Surrogate-model predictions

Q: What does ML-estimated HSE give for interstitial Cr next to interstitial Cu in monoclinic ZrO2 [P21/c]?
A: The pairing energy (Cr_i^1+ + Cu_i^1+ ⇌ (Cr_i-Cu_i)^2+, positive if bound) is 0.17 eV.

Task: estimate the ML-predicted HSE result for the bromine-vacancy pair (Br_Se–V_Se) in 2H-WSe2.
Answer: pairing energy (Br_Se^1+ + V_Se^1- ⇌ (Br_Se-V_Se)^0, positive if bound) 0.55 eV

Q: What does ML-HSE give for the calcium-vacancy pair (Ca_B–V_N) in h-BN (remark: shallow levels aren't counted)?
A: The trap depth E_c − E_t (1-/0) is 1.23 eV.

Q: What does estimated r²SCAN give for diffusion of interstitial gold in Ca1 F2 [Fm-3m] (fluorite-type, 1- charge state)?
A: The migration barrier is 1.01 eV.